Surrogate-model predictions

baddeleyite-type HfO2, interstitial Li next to interstitial N; surrogate HSE06 (remark: shallow levels aren't counted); +4/+3 thermodynamic level below the CBM 4.73 eV
SiC, Y atom at an interstitial site, q = +1, 3C; estimated r2SCAN; migration enthalpy 1.97 eV
alpha-Al2O3, Mg at a site normally held by Al next to the S-on-O substitution; ML-estimated HSE06; binding energy (positive if they attract) (Mg_Al(-1) + S_O(0) → Mg_Al–S_O(-1)) 0.01 eV
wurtzite GaN, complex of a Be atom occupying a Ga site and Br at a N site; ML-HSE06; binding energy (positive if they attract) (between neutral defects) 4.26 eV